Estimates, from a fitted model

For each compound: ML-estimated band gap [eV]; ML-estimated high-frequency permittivity; ML-estimated average atomic volume [Å^3]; ML-estimated thermal expansion coefficient α [10⁻⁶/K]; ML-estimated bulk modulus [gigapascals]
ZrNF = 3.14, 5.2, 12.4, 8.8, 167
In3Se2Au = 0.62, 12.8, 25, 17.9, 49.9
LiSrP0.97As0.03 = 2.01, 7.2, 22, 16.1, 46.3
Ni0.97Hg0.03Se = 0.19, 15.7, 15.9, 14.9, 98
NaGa2BiSe2S3 = 1.93, 6.8, 24, 13.2, 36.7
Al0.96Er0.04O3 = 4.99, 2.92, 10.4, 10.2, 109
RbNbAs2O8 = 3.69, 3.20, 16.2, 15.0, 29.0
CuAsSe0.03S0.97 = 1.08, 11.6, 19.5, 9.1, 69
Ba2InSbO5 = 3.11, 4.19, 17.4, 11.3, 79
Li0.3Zn0.7Ge1.2Ga0.8N3 = 3.19, 4.87, 11.5, 5.5, 163
SrGa2As2 = 0.74, 11.8, 24, 11.8, 60
Rb5Re3O13 = 4.15, 2.79, 19.3, 36.1, 20.8
K0.1Na2.9Sb = 1.13, 7.1, 30, 29.0, 21.3
BaAg2GeS3.6Se0.4 = 2.05, 5.8, 24, 13.9, 44.1
Li0.85Ga0.15MgSb = 1.08, 9.1, 24, 15.7, 37.9
Zr0.08Sn1.92WO5 = 2.63, 5.1, 16.7, 15.8, 29.4